Surrogate-model predictions

At the ML-HSE06 level, interstitial Cr next to interstitial Mn in monoclinic ZrO2 [P21/c] (remark: shallow levels aren't counted) shows a transition level for +4/+3 relative to the VBM of 2.11 eV. According to ML-predicted HSE06, the 1NN complex of substitutional Hf on the Mg site with a single Se atom replacing O in rock-salt MgO (remark: shallow levels aren't counted) has a ε(+2/+1) above the valence band maximum of 5.12 eV. According to surrogate HSE06, a Fe atom at an interstitial site beside C replacing a Si atom in ZrSiO4 [I41/amd] (remark: shallow levels aren't counted) has a 0/-1 ionization level above the VBM of 5.31 eV. According to ML-predicted HSE06, Ag substituting for Ga paired with Nb substituting for In in InGaZnO4 [P2/m] (an ordered alloy) (remark: shallow levels aren't counted) has a +1/0 thermodynamic level (from VBM) of 0.94 eV. At the estimated HSE06 level, a single Li atom replacing Si and substitutional C on the N site side by side in β-Si3N4 (remark: shallow levels aren't counted) shows a transition level for -3/-4 relative to the VBM of 4.47 eV. At the ML-estimated HSE06 level, a Ba_Ga substitution next to a N atom at an interstitial site in wurtzite GaN (remark: shallow levels aren't counted) shows a ε(+2/+1) referenced to the valence band edge of 1 eV. At the ML-HSE06 level, the Y_Si-Zn_C pair in 4H-SiC (remark: shallow levels aren't counted) shows a position of the -1/-2 level above the VBM of 2.12 eV. At the estimated HSE06 level, interstitial Cu next to interstitial Cu in monoclinic HfO2 (remark: shallow levels aren't counted) shows a +4/+3 charge-state transition energy above the VBM of 1.85 eV. According to estimated HSE06, F occupying one N site in the first coordination shell of a single S atom replacing N in cubic BN (remark: shallow levels aren't counted) has a +1/0 level relative to the VBM of 4.79 eV. At the estimated HSE06 level, a complex of Li substituting for Sc and a Ni interstitial in bixbyite Sc2O3 (remark: shallow levels aren't counted) shows an energy of the 0/-1 transition above the valence band top of 2.96 eV. According to estimated HSE06, As on O's site next to a vacancy of Al in θ-Al2O3 (remark: shallow levels aren't counted) has an energy of the 0/-1 transition above the valence band top of 3.03 eV. According to estimated HSE06, iodine at a silicon site beside carbon in place of one silicon atom in silicon (remark: shallow levels aren't counted) has a thermodynamic charge transition level (+1/0) from the valence band of 0.96 eV. According to estimated HSE06, one Ca atom in place of a host Zr atom in the first coordination shell of Mg on the Zr sublattice in Hf0.5Zr0.5O2 in hafnia's polar orthorhombic form, with Hf and Zr in alternate (001) planes (remark: shallow levels aren't counted) has a +1/0 ionization level above the VBM of 0.65 eV. At the surrogate HSE06 level, an interstitial K atom in the first coordination shell of one P atom in place of a host O atom in α-quartz SiO2 [P3221] (remark: shallow levels aren't counted) shows a +3/+2 level, VBM-referenced of 0.64 eV. According to ML-estimated HSE06, a vacancy left by a missing O atom paired with interstitial Li at nearest-neighbour distance in cuprite Cu2O (remark: shallow levels aren't counted) has an energy of the +1/0 transition above the valence band top of 1.74 eV. At the estimated HSE06 level, a vacancy on the S sublattice adjacent to substitutional Li on the Mo site in molybdenite (MoS2) [P63/mmc] (remark: shallow levels aren't counted) shows a ε(-2/-3) referenced to the valence band edge of 1.29 eV. According to ML-predicted HSE06, a complex of an empty Ga lattice site and Ni at an interstitial site at nearest-neighbour separation in zinc-blende GaP [F-43m] (remark: shallow levels aren't counted) has a ε(-2/-3) − E_V of 1.79 eV. At the ML-estimated DFT-HSE06 level, interstitial vanadium adjacent to interstitial cobalt in diamond (C) (remark: shallow levels aren't counted) shows an acceptor level (0/−) above E_v of 5 eV. At the ML-predicted HSE06 level, Mo substituting for Ga in the first coordination shell of Li occupying one Ga site in monoclinic Ga2O3 (remark: shallow levels aren't counted) shows a +2/+1 ionization level above the VBM of 0.79 eV. At the surrogate HSE06 level, P at a Ti site paired with an O atom at an interstitial site in tetragonal SrTiO3 (remark: shallow levels aren't counted) shows a ε(+1/-1) referenced to the valence band edge of 2.15 eV. At the estimated HSE06 level, the Mg_Sn-Li_i complex in rutile SnO2 (remark: shallow levels aren't counted) shows a ε(0/-1) referenced to the valence band edge of 0.74 eV. At the surrogate HSE06 level, the 1NN complex of the Al-on-Ca substitution with Ti substituting for Ca in cubic CaF2 (remark: shallow levels aren't counted) shows a E(0/-1) − E_VBM of 8.61 eV. According to surrogate HSE06, C on O's site next to Nb on Ge's site in rutile GeO2 (remark: shallow levels aren't counted) has a position of the +7/+5 level above the VBM of 0.55 eV. At the estimated HSE06 level, the C_O-Na_i pair in bixbyite In2O3 [Ia-3] (remark: shallow levels aren't counted) shows a transition level above valence band (+5/+3) of 1.89 eV. At the ML-HSE06 level, Al on La's site next to La on O's site in A-type La2O3 (remark: shallow levels aren't counted) shows a thermodynamic +7/+6 level above the valence band of 0.2 eV. At the ML-predicted HSE06 level, B on Si's site next to interstitial Cl in sinoite (Si2N2O) (remark: shallow levels aren't counted) shows a 0/-1 thermodynamic level (from VBM) of 3.57 eV. According to ML-estimated HSE06, Ag on the Zn sublattice as a nearest neighbour of Cl at an interstitial site in zinc-blende ZnTe (remark: shallow levels aren't counted) has a location of ε(+1/0) above the valence band edge of 0 eV. At the ML-HSE06 level, C on As's site next to Mn on Al's site in zinc-blende AlAs [F-43m] (remark: shallow levels aren't counted) shows a location of ε(-1/-2) above the valence band edge of 1.42 eV. At the ML-HSE06 level, the La_W-Cr_i pair in bulk 2H-WSe2 (remark: shallow levels aren't counted) shows a +1/0 level, VBM-referenced of 0.43 eV. At the estimated HSE06 level, a single Ge atom replacing Ga next to a vacancy left by a missing As atom in zinc-blende GaAs [F-43m] (remark: shallow levels aren't counted) shows a +2/0 thermodynamic level (from VBM) of 0.52 eV. According to ML-predicted HSE06, the Te_P-V_In complex in zinc-blende InP (remark: shallow levels aren't counted) has a transition level above valence band (+1/0) of 0.26 eV. According to ML-estimated HSE06, the Ga_S-V_Zn complex in zinc-blende ZnS (remark: shallow levels aren't counted) has a ε(+1/-1) referenced to the valence band edge of 1.57 eV.